Ta3Se2 (I4/mmm) by ML-rev-vdW-DF2 → density 12 g/cm³
Gd3O4Br (Amm2) by ML-r2SCAN+SOC → valence spin splitting 1.6 meV